Cr3Si-type BeMo3 by ML-r²SCAN -> bulk modulus 241 GPa
P12 Ru19 Tb5 (010) (Ima2) by ML-r²SCAN -> work function 4.01 eV
Ag2 Mo1 Se4 (I-42m) by ML-r2SCAN+rVV10 -> shear modulus 11.4 GPa
Hf24Ge50Se26 glass by ML-r2SCAN+rVV10 (remark: a learned potential made the glass) -> density 7.53 g/cm³
Lu5Ca3 (P63/mcm) by ML-r²SCAN -> estimated band gap 0.00 eV
Cu7 La24 Sn24 Tm1 (I-4) by ML-r²SCAN -> bulk modulus 58 GPa
junction between CdxMg1−xTe (x = 0.0625) and HgxCd1−xTe (x = 0.6875), (001) orientation, at the in-plane lattice constant of CdTe by ML-HSE06+SOC (remark: this method failed a lab check) -> electron barrier from the first layer into the second -1.58 eV
CdIn2Te4 (I-4) by ML-r2SCAN+rVV10 -> static dielectric constant 11.5
Ag7 Ba3 O3 Rb1 Se10 Ti3 (P-1) by ML-r2SCAN+rVV10 -> mean electron effective mass 1.96 m_e
Pt2 Ta1 (01-11) (P-3m1) by ML-r2SCAN+rVV10 -> surface energy 2.29 J/m2
a-SiO2/(P,Sm)O_x/a-HfO2 (P:Sm = 75:25 in the interlayer) by ML-r²SCAN (remark: a learned potential made the glass; this method failed a lab check; the HfO2 is largely crystalline) -> threshold shift -0.457 V
Be4 S5 Zn1 (I-42m) by ML-r2SCAN+rVV10 -> formation energy -1.17 eV/atom